## BaPd3Sn [Imma]
ML-r2SCAN+rVV10 results
B_0: 83 GPa

## CaAl2Se4 [Cccm], at 300 K
ML-r2SCAN+rVV10 results
isotope-pure lattice thermal conductivity (LTC): 2.33 W/m-K

## Al2TaPt [P4/mmm]
ML-DFT-r2SCAN results
Drude plasma frequency: 5.06 eV

## interface of Mg0.3125Zn0.6875O with Mg0.0625Cd0.25Zn0.6875O (substrate: GaN(0001))
ML-HSE06 with spin–orbit coupling results
remark: this method failed a lab check
E_v(first layer) - E_v(second layer): -0.29 eV

## RbNaTcCl6 [P-31c]
ML-r2SCAN+rVV10 results
electron effective mass m*: 21.1 mₑ

## BaZnIn2Ge [I4mm]
ML-DFT-r2SCAN results
shear modulus G: 30.3 GPa

## KRe2AgSO7 [Cm], Ag_i center
ML-r2SCAN+rVV10 with HSE06 band edges results
remark: further charges may be stable
(1−/0) charge transition level above the VBM: 3.20 eV

## GaSbS4 [Imma], (010)-oriented surface, from the bulk band edges
ML-DFT-r2SCAN results
ionization energy: 6.57 eV